Machine-learning estimates, not calculations

LiPd (0001) covered by CuAl (001) by ML-predicted r²SCAN+rVV10 => work of separation 3.2 J/m²
I4/mcm Zr2Si(001) on Pm-3m TmIn3(100) by ML-predicted r²SCAN+rVV10 => work of separation 3.1 J/m²
NdCd (110) covered by Cu3Au (111) by ML-predicted r²SCAN+rVV10 => work of separation 2.4 J/m²
SrMg2Sb2 (0001) covered by palladium monosilicide (101) by ML-predicted r²SCAN+rVV10 (remark: this method failed a lab check: work of separation) => work of separation 1.5 J/m²
potassium oxide (111) covered by yttrium oxyfluoride (01-12) by ML-predicted r²SCAN+rVV10 => work of separation 0.4 J/m²
lanthanum gallate (100) covered by silicon (110) by ML-predicted r²SCAN+rVV10 => work of separation 2 J/m²
Pnma IrGe(001) on P-3m1 Ag2F(10-10) by ML-predicted r²SCAN+rVV10 => work of separation 2.2 J/m²
TbZn (111) covered by iridium (111) by ML-predicted r²SCAN+rVV10 => work of separation 4.3 J/m²